Predictions of a model fitted to DFT for materials that may not exist.

According to ML-r2SCAN+rVV10, triclinic C₂₄H₂₂ClNO₃ [P1, triclinic] has a me* of 9.1 m₀.

According to ML-DFT (r2SCAN), melt-quenched amorphous germanium-antimony-selenium-sulfur (26 at.% Ge, 26 at.% Sb, 24 at.% Se and 24 at.% S) (remark: a learned potential made the glass) has an ε(0) of 20.3.

At the ML-r2SCAN+rVV10 level, tetragonal NiTh₄S₃ [I4/mmm, tetragonal] shows an estimated electronic band gap of 0.00 eV.

According to ML-r2SCAN+rVV10 with HSE06 band edges, the orthorhombic CoGe₂(110)/orthorhombic Al₄CO₄(110) interface (remark: this method failed a lab check) has a Schottky barrier to the conduction band of 2.54 eV.

At the ML-DFT (r2SCAN) level, Zr5Sc5Cu2Rh12 [Pca21] shows an estimated electronic band gap of 0.00 eV.

At the ML-DFT (r2SCAN) level, orthorhombic InGa₂Sn [Pmmn, orthorhombic] shows a plasma energy ħω_p of 8.31 eV.

At the ML-DFT (r2SCAN) level, monoclinic Ca₃YGa₄Pt₄ [Pm, monoclinic] shows an E_form of -1.01 eV per atom.

According to ML-r2SCAN with hybrid band edges, amorphous La1O0.33N0.78 on 4H-SiC (remark: a learned potential made the glass; this method failed a lab check) has a CBO (La₁O₀.₃₃N₀.₇₈ relative to 4H-SiC) of -0.79 eV.

According to ML-DFT (r2SCAN), tetragonal LaAgOSe [P4/nmm, tetragonal] has a me* of 0.31 m₀.

At the ML-r2SCAN+rVV10 level, amorphous Fe60Si40 oxynitride with 50% N (remark: a learned potential made the glass) shows an energy of formation from the elements of -1.49 eV per atom.

According to ML-DFT (r2SCAN), the cubic Ga₁₁W₅ (100) surface [Pm3̄m, cubic] has a surface energy per unit area of 1.19 J/m2.

According to ML-DFT (r2SCAN), melt-quenched amorphous tin-germanium-tellurium (21 at.% Sn, 32 at.% Ge and 47 at.% Te) (remark: a learned potential made the glass) has an ε(0) of 39.5.

At the ML-r2SCAN+rVV10 level, melt-quenched amorphous Sn₁₆.₉Al₁₂.₃Zn₉.₂O₆₁.₅ (remark: a learned potential made the glass) shows an energy of formation from the elements of -2.16 eV per atom.

According to ML-DFT (r2SCAN), the trigonal Pr₂SeO₂ (011̄2) surface [P3̄m1, trigonal] has a surface energy per unit area of 0.75 J/m2.

At the ML-r2SCAN+rVV10 level, trigonal CaAt₂ [P3̄m1, trigonal] shows a shear modulus μ of 7.7 GPa.

According to ML-r2SCAN+U, monoclinic Ti₃MnH₆C₄O₁₁ [Cm, monoclinic] (remark: without LO-TO splitting) has a highest optical phonon frequency at Γ of 3241 cm^-1.

At the ML-DFT (r2SCAN) level, amorphous Zn47In31Fe22 oxide (remark: a learned potential made the glass) shows an ε(0) of 14.6.

At the ML-HSE06 with spin–orbit coupling level, AlAs0.1875P0.8125/AlAs on GaAs(001) (remark: this method failed a lab check) shows a VBO (AlAs₀.₁₈₇₅P₀.₈₁₂₅ relative to AlAs) of -0.27 eV.

According to ML-hybrid DFT (HSE06), monoclinic Li₈FeIn₇S₁₆ [C2, monoclinic] has an estimated electronic band gap of 2.64 eV.

At the ML model of a dielectric-dependent hybrid with spin–orbit coupling level, the PbTiO₃–LaAlO₃ heterointerface, strained to NaSbO₃ (001) (remark: this method failed a lab check) shows a CBO (LaAlO₃ relative to PbTiO₃) of 1.95 eV.

According to ML-DFT (r2SCAN), tetragonal NaYOS [P4/nmm, tetragonal] has a me* of 0.63 m₀.

According to ML-r2SCAN, without spin-orbit coupling, over all directions, tetragonal Ag₂MgGeS₄ [I4̄, tetragonal] has a me* of 0.242 m₀.

According to ML-DFT (r2SCAN), CsAlMo2O8 [P-3m1] has a me* of 6.0 m₀.

According to ML-HSE06, on the structure from r2SCAN+U, triclinic Nb₄ZrO₁₂ [P1, triclinic] has a high-frequency relative permittivity of 4.99.

According to ML-r2SCAN+rVV10, melt-quenched amorphous germanium-arsenic-antimony-selenium (38 at.% Ge, 22 at.% As, 20 at.% Sb and 20 at.% Se) (remark: a learned potential made the glass) has a material density of 5.24 g/cm3.

According to ML-r2SCAN+U, triclinic Al₇CrCo₇F₄₇ [P1̄, triclinic] has a bulk modulus K of 41.8 GPa.

According to ML-r2SCAN and HSE06, tetragonal CdTeO₂F₂ [I4₁md, tetragonal] has a high-frequency relative permittivity of 3.10.

According to ML-r2SCAN+rVV10, the monoclinic CuNi(OH)₃Cl (001) surface [P2₁/m, monoclinic] (from the bulk band edges) has an ionization energy of 5.47 eV.

At the ML-hybrid DFT (HSE06) level, the orthorhombic CsScCdTe₃ (100) surface [Cmcm, orthorhombic] (from the bulk band edges) shows an ionization energy of 4.53 eV.

At the ML-DFT (r2SCAN) level, the rhombohedral Zr₄C₂Se (011̄5) surface [R3̄m, rhombohedral] shows a surface energy per unit area of 1.49 J/m2.

At the ML-hybrid DFT (HSE06) level, the monoclinic Sr₂SbIrO₆ (111̄) surface [Pm, monoclinic] (from the bulk band edges) shows an ionization energy of 4.40 eV.

At the ML-DFT (r2SCAN) level, melt-quenched amorphous In₂₃.₁W₆.₆Ge₅.₂O₆₅ (remark: a learned potential made the glass) shows an ε(0) of 14.8.